# Estimates from a network trained on simulations for materials that may not exist

| compound | symmetry | system | theory | remark | result |
|---|---|---|---|---|---|
| K4Li4Be3H2O6 | P1 | - | ML-r2SCAN | - | electron effective mass 0.86 m0 |
| Ba2MgSe3 | Pnma | - | ML-r2SCAN | - | shear modulus G 21.8 GPa |
| tetragonal NaGa5S8 | P-4 | (1 1 0) surface | ML-r2SCAN+rVV10 | - | ionisation energy 6.25 eV |
| InAs/In0.625Ga0.375As on InAs0.5625P0.4375(001) | - | - | ML-HSE06 + SOC | this method failed a lab check | VBM of InAs relative to In0.625Ga0.375As 0.01 eV |
| Pnma TiSi(110) on I-43d Sc4C3(110) | - | - | ML-r2SCAN+rVV10 | this method failed a lab check | work of separation W_sep 2.78 J m⁻² |
| tetragonal CaTiN2 | P4/nmm | - | ML-PBEsol | - | bulk modulus 139 GPa |
| Nb3Te on top of β-Ga2O3(-201) | - | - | ML-r2SCAN | - | interface energy per unit area -1.29 J m⁻² |
| PbZr0.25Ti0.75O3/LaScO3 on YInO3(001) | - | - | an ML model of a dielectric-dependent hybrid + SOC | this method failed a lab check | VBM of PbZr0.25Ti0.75O3 relative to LaScO3 0.98 eV |
| P63/mmc PtSn(10-10) on I4/mmm La2O2Te(103) | - | - | ML-r2SCAN+rVV10 with HSE06 band edges | this method failed a lab check | electron Schottky barrier 1.58 eV |
| VRh on top of indium arsenide (110) | - | - | ML-r2SCAN with HSE06 band edges | this method failed a lab check | electron Schottky barrier -0.40 eV |
| monoclinic Sm2YAu3Bi4 | Cc | (0 1 0) surface | an ML model of the study of adsorption in HSE06 (starting from r2SCAN's structures) | - | CO adsorption energy (HSE06) -0.72 eV |
| cubic lithium selenide (110)/hcp lutetium(10-11) junction | - | - | ML-r2SCAN+rVV10 | this method failed a lab check | work of separation W_sep 1.31 J m⁻² |
| hexagonal RbCdSb | P6_3/mmc | - | ML-r2SCAN+rVV10 | - | estimated band gap E_g 0.38 eV |
| In0.0625Ga0.9375As/AlAs0.125P0.875 on AlAs(001) | - | - | ML-HSE06 + SOC | this method failed a lab check | CBM of AlAs0.125P0.875 relative to In0.0625Ga0.9375As -0.18 eV |
| Fm-3m CaO(100) on P63mc ZnO(11-20) | - | - | ML-r2SCAN+rVV10 with HSE06 band edges | - | VBM of CaO relative to ZnO 0.03 eV |
| rhombohedral CaFe3(CO3)4 | R3 | - | ML-HSE06 | - | optical dielectric constant 2.98 |
| 413 MAX phase AlTi4N3(0001)/monoclinic alumina(100) junction | - | - | ML-r2SCAN+rVV10 | this method failed a lab check | work of separation W_sep 1.31 J m⁻² |
| Mg2GePt5 | I4/mmm | - | ML-r2SCAN | - | ħω_p 3.92 eV |
| monolayer GaS on NbN(100) | - | - | ML-r2SCAN+rVV10 | - | work of adhesion W_adh for rigid separation 1.12 J m⁻² |
| trigonal ZrPd3Zn2 | P-3m1 | - | ML-r2SCAN | - | ħω_p 4.19 eV |
| monoclinic Li5C | C2/m | - | ML-r2SCAN | - | enthalpy of formation 0.05 eV per atom |
| InRhVO6 | P42nm | - | ML-r2SCAN | without LO-TO splitting | maximum zone-center phonon frequency (no LO-TO splitting) 759 cm⁻¹ |
| hexagonal iridium (Ir) | P6_3/mmc | La at infinite dilution | ML-r2SCAN | - | solution energy E_sol (elemental solute reference) 1.67 eV |
| monoclinic BaSc2Ge3O10 | P2_1/m | neutral O vacancy (VO), O-rich regime | ML-r2SCAN | - | formation energy 3.35 eV |
| vanadium ditelluride/ML molybdenum diselenide contact | - | - | ML-r2SCAN+rVV10 with HSE06 band edges | this method failed a lab check | electron Schottky barrier 1.03 eV |
| ZnAlPSe | R3m | Ru on Zn's site | ML-r2SCAN with HSE06 band edges | further charges may be stable | acceptor level (-/0) above E_v 1.91 eV |
| FeSeO4 | Pnma | (011) surface, from the bulk band edges | ML-HSE06 | - | ionisation energy 7.41 eV |
| tetragonal zirconia(001)/tetragonal CsAgO(110) | - | - | ML-r2SCAN+rVV10 with HSE06 band edges | - | VBM of ZrO2 relative to CsAgO -2.87 eV |
| Cu(001) on Li2SiO3(100) (lithium metasilicate structure) | - | - | ML-r2SCAN+rVV10 with HSE06 band edges | - | electron Schottky barrier 3.16 eV |
| Sr3AgHClF3 | Imm2 | - | ML-r2SCAN | - | bulk modulus 40.2 GPa |
| orthorhombic La3CTe | Pnma | C–La antisite pair, charge: 0 | ML-r2SCAN | - | E_f (close antisite pair) 6.05 eV |
| monoclinic beryllium diphosphide (110)/titanium dioxide (100) (P4_2/mnm) | - | - | ML-r2SCAN+rVV10 with HSE06 band edges | - | VBM of BeP2 relative to TiO2 2.49 eV |